Neither calculated nor measured, every value below is a machine-learned model's estimate of what the named method would find. Some random noise has been added.

For the relaxed separation work of the Ag(111)/TiN(110) (rock salt type) boundary decorated with 9.2e14 N atoms per square centimetre (remark: this method has passed no lab check, and failed one on pairs that react), ML-r²SCAN+rVV10 yields 1.9 J/m².
Based on ML-r2SCAN, the work of separation (relaxed separated slabs minus the joined interface, per unit area, with the impurity on its preferred side) for the Ru(0001)/BaO-terminated BaSnO3(001) (cubic perovskite type) junction incorporating 9.8e14 B atoms per square centimetre (remark: not checked against measurements) is estimated at 1.89 J/m².
The entry for Ta3N5(011) (pseudobrookite type) coated with Ir(001), with S at 1.08 monolayer coverage at the boundary (remark: not checked against measurements) records the ML-r2SCAN work of separation (relaxed separated slabs minus the joined interface, per unit area, with the impurity on its preferred side) as about 0.3 J/m².
Entry for Ce(001)/Ta2C(01-11) (anti-CdI2 type) with 3.8e14 F atoms per square centimetre between film and substrate (remark: this method has passed no lab check, and failed one on pairs that react): ML-r²SCAN+rVV10 relaxed separation energy per unit area = 3.01 J/m².
We consider a layer of Sn(100) on a substrate of GaN(10-10) (wurtzite type) with 4.3e14 H atoms per square centimetre sandwiched between them (remark: not checked against measurements), for which the ML-r2SCAN impurity-modified work of separation is 0.86 J/m².
The value we adopt for the ML-r2SCAN work of adhesion (energy per area to part the interface into relaxed surfaces, leaving the impurity where the energy is lower) of the Ir(111)/Ti-terminated Ti2AlN(0001) (211 MAX type) boundary decorated with a sheet density of 9.3e14 S atoms per cm² (remark: not checked against measurements) is 0.8 J/m².
ML-r2SCAN predicts the relaxed work of separation (impurity left on the energetically preferred surface) for a film of Ta(110) on Pd2Si(10-11) (Fe2P type) with a sheet density of 8.2e14 Cl atoms per cm² at the interface (remark: not checked against measurements) to be 0.1 J/m².
What does ML-r2SCAN give for the work of adhesion (energy per area to part the interface into relaxed surfaces, leaving the impurity where the energy is lower) of a film of In(101) on TiN(110) (rock salt type) with an amount of O equivalent to 1.12 ML at the interface (remark: not checked against measurements)? 1.1 J/m².
Evaluating the film-substrate work of separation (including relaxation, with the impurity remaining on the surface where it is more stable) for Bi(0001) deposited over H at 0.38 monolayer coverage on NiSi(210) (MnP type) (remark: this method has passed no lab check, and failed one on pairs that react) with ML-r²SCAN+rVV10 gives about 1.0 J/m².
ML-r²SCAN+rVV10 puts the interfacial work of separation for the In(101)/ZrO2(001) (tetragonal zirconia structure) junction incorporating S at 1.29 monolayer coverage (remark: this method failed a lab check: a work of adhesion's change between two substrates) at 0.6 J/m².
System: the interface between Os(0001) and TiO2(100) (rutile structure) containing 13.3 atoms of C per square nanometre (remark: not checked against measurements); functional: ML-r2SCAN; relaxed work of adhesion: 0.8 J/m².
The table lists the ML-r²SCAN+rVV10 relaxed film-substrate work of separation for Au(111) on Nb2O5(111) (B-type pentoxide type) with O at a coverage of 0.36 ML trapped beneath the film (remark: this method failed a lab check: a work of adhesion's change between two substrates) as 0.79 J/m².
The relaxed separation energy per unit area obtained with ML-r2SCAN for Au(001) deposited over a sheet density of 7.6e14 B atoms per cm² on VB(111) (CrB type) (remark: not checked against measurements) is 2.40 J/m².
Here the relaxed separation work for TiAl(101) bonded to HfO2(110) (polar orthorhombic hafnia structure) with Ti impurities at 4.8e14 cm⁻² in between (remark: not checked against measurements) is given by ML-r2SCAN as 2.2 J/m².
